Surrogate-model predictions

[ML-predicted r2SCAN+rVV10] interface between Ni(001) and CdF₂(111) (fluorite structure) (remark: this method failed a lab check: a work of adhesion's change between two substrates): W_sep = 1.05 J/m^2
[ML-predicted r2SCAN+rVV10] P42/mnm RuO2(101) on Im-3m Fe(100): W_sep = 3.65 J/m^2
[ML-predicted r2SCAN+rVV10] cubic BaSe(100) with a NaCl-type NaI(100) overlayer: W_sep = 0.55 J/m^2
[ML-predicted r2SCAN+rVV10] interface between CuZn(110) and HfGeO₄(001) (scheelite structure) (remark: this method failed a lab check: a work of adhesion's change between two substrates): W_sep = 0.64 J/m^2
[ML-predicted r2SCAN+rVV10] 4H SiC(0001)B with an α-Ti₃AlC₂(0001) overlayer (remark: this method failed a lab check: work of separation): W_sep = 6.3 J/m^2
[ML-predicted r2SCAN+rVV10] B2 TmTl(110) with a cubic YPt₃(111) overlayer: W_sep = 3.03 J/m^2
[ML-predicted r2SCAN+rVV10] cubic BeSe(110) with an orthorhombic Bi₂GeO₅(100) overlayer: W_sep = 1.21 J/m^2
[ML-predicted r2SCAN+rVV10] Au(001) on Mo2C(101) (ζ-Fe2N structure) (remark: this method has passed no lab check, and failed one on pairs that react): W_sep = 3.03 J/m^2
[ML-predicted r2SCAN+rVV10] Fm-3m VH2(110) on Pnma LaLuO3(100) (remark: this method failed a lab check: work of separation): W_sep = 1.88 J/m^2
[ML-predicted r2SCAN+rVV10] interface between Ti(0001) and OsB₂(210) (ruthenium diboride structure) (remark: this method has passed no lab check, and failed one on pairs that react): W_sep = 5.1 J/m^2
[ML-predicted r2SCAN+rVV10] trigonal SrSb₂O₆(101̄1) with an orthorhombic Pt₃Ge₂(100) overlayer (remark: this method failed a lab check: work of separation): W_sep = 1.25 J/m^2
[ML-predicted r2SCAN+rVV10] rhombohedral Sr₂NI(0001) with a tetragonal Ni₂B(110) overlayer (remark: this method failed a lab check: work of separation): W_sep = 0.59 J/m^2
[ML-predicted r2SCAN+rVV10] orthorhombic In₄Te₃(010) with an orthorhombic Ti₃B₄(001) overlayer (remark: this method failed a lab check: work of separation): W_sep = 1.07 J/m^2
[ML-predicted r2SCAN+rVV10] Pu2C3-type Y₂C₃(100) with a hexagonal PtSb(101̄0) overlayer: W_sep = 1.9 J/m^2
[ML-predicted r2SCAN+rVV10] trigonal PtS₂(0001) with a rhombohedral ZnPdF₆(0001) overlayer: W_sep = 0.32 J/m^2
[ML-predicted r2SCAN+rVV10] B2 TbZn(110) with a cubic Mo₃Ga(100) overlayer: W_sep = 3.39 J/m^2